amorphous Sn46In30Zn24 oxide
functional: ML-r2SCAN with HSE06's shift
remark: a learned potential made the glass; this method failed a lab check
estimated Eg (Tauc): 2.11 eV

Ca9Bi3Sb2Pd7 in No. 1
functional: ML-r2SCAN+rVV10
ΔHf: -0.89 eV per atom

Co3Se4 in No. 164
functional: ML-r2SCAN+rVV10
ΔHf: -0.28 eV per atom

melt-quenched amorphous 73PbO·16ZrO2·11MgO
functional: ML-r2SCAN with HSE06's shift
remark: a learned potential made the glass; this method failed a lab check
estimated Eg (Tauc): 2.76 eV

InHgSbTe (010) in No. 65
functional: an ML model of the study of adsorption in HSE06+D4 (starting from r2SCAN's structures)
energy change on fluorine adsorption using the HSE06 hybrid functional with Grimme's D4 dispersion: 0.61 eV

melt-quenched amorphous 40.2In2O3·48.5SiO2·11.4Ga2O3
functional: ML-r2SCAN+rVV10
remark: a learned potential made the glass
density ρ: 5.16 g/cm3

Sr2WO6 in No. 14
functional: ML-r2SCAN+rVV10
effective hole mass: 11.0 m0

PtPdMnMg in No. 119
functional: ML-DFT (r2SCAN)
unscreened plasma frequency: 3.73 eV

Bi2Ni9Cu9 in No. 66
functional: ML-DFT (r2SCAN)
bulk modulus: 136 GPa

junction between KNbO3 and Ba0.5Ca0.5HfO3 on GdScO3(001)
functional: an ML model of a dielectric-dependent hybrid + spin-orbit coupling
remark: this method failed a lab check
valence-band edge of KNbO3 above that of Ba0.5Ca0.5HfO3: 0.36 eV

Mg3TiCo3O8 in P2
functional: ML-DFT (r2SCAN)
high-frequency dielectric constant: 4.72

C26H34F2N6Zn in No. 2
functional: ML-r2SCAN+rVV10
electron effective mass m*: 8.4 m0

Sn2BeMgAs4 in No. 82, Sb-for-Sn substitution (Sb_Sn), optimal growth conditions for forming the defect
functional: ML-r2SCAN+rVV10 with HSE06 band edges
remark: further charges may be stable
defect formation energy E^f for a mid-gap Fermi level: 0.78 eV

junction between NaTaO3 and LaAl0.5Sc0.5O3 on SrZr0.5Sn0.5O3(001)
functional: an ML model of a dielectric-dependent hybrid + spin-orbit coupling
remark: this method failed a lab check
conduction-band edge of LaAl0.5Sc0.5O3 above that of NaTaO3: 2.16 eV

ZrCrScCaN4 in No. 10
functional: ML-DFT (r2SCAN)
shear modulus of elasticity: 154 GPa

Ca5Ge3F (112) in No. 140
functional: ML-DFT-PBEsol
WF: 2.45 eV

SnBeAsP in No. 24, Sb-for-Sn substitution (Sb_Sn)
functional: ML-DD-RSH-CAM
remark: further charges may be stable
(0/+) donor level above the valence band: 1.11 eV

RhAl4Pr3O12 in No. 36
functional: ML-DFT (r2SCAN)
static dielectric constant ε0: 18.0

melt-quenched amorphous 84.4SiO2·6.4Y2O3·5.2B2O3·4Al2O3
functional: ML-r2SCAN+rVV10
remark: a learned potential made the glass
energy of formation from the elements: -3.03 eV per atom

CdHfN2 in Imm2, (110) surface
functional: ML-DFT (r2SCAN)
ionization potential: 4.48 eV

P-4m2 Ga2AsP(112) [zincblende (110)] on R-3m B(11-20)
functional: ML-r2SCAN+rVV10 with HSE06 band edges
valence-band edge of Ga2AsP above that of B: -0.87 eV

MoTl2Y2SO12 in No. 143
functional: ML-r2SCANh
static dielectric constant ε0: 19.2

BiGaTe in Pnma
functional: ML-r2SCAN+rVV10
remark: without LO-TO splitting
highest phonon wavenumber at q = 0 (without LO–TO splitting): 229 1/cm

Y2SrS3 in No. 71
functional: ML-hybrid DFT (HSE06)
estimated energy band gap: 0.00 eV

LuTl2KF6 in No. 87
functional: ML-DFT (r2SCAN)
effective hole mass: 3.9 m0

Al3GaP4 in No. 215
functional: ML-hybrid DFT (HSE06)
high-frequency dielectric constant: 7.71

alpha-Li3BO3, F-for-O substitution (F_O), optimal growth conditions for forming the defect
functional: ML-r2SCAN with HSE06 band edges
remark: further charges may be stable
defect formation energy E^f for a mid-gap Fermi level: 1.20 eV

junction between In0.125Ga0.875As0.6875P0.3125 and In0.25Al0.125Ga0.625As on GaAs(001)
functional: ML-HSE06 + spin-orbit coupling
remark: this method failed a lab check
valence-band edge of In0.125Ga0.875As0.6875P0.3125 above that of In0.25Al0.125Ga0.625As: -0.14 eV

Lu2TeS2 in No. 71
functional: ML-DFT (r2SCAN)
bulk modulus: 51.3 GPa

amorphous Si74Ta23Y3 oxynitride with 6% N
functional: ML-DFT (r2SCAN)
remark: a learned potential made the glass
form. energy: -2.80 eV per atom

La3Pt4Al2 in C2/m, (100) surface
functional: ML-DFT (r2SCAN)
WF: 2.56 eV

tetragonal PbTiO3(210) on cubic PbS(111)
functional: ML-r2SCAN+rVV10 with HSE06 band edges
valence-band edge of PbTiO3 above that of PbS: -1.63 eV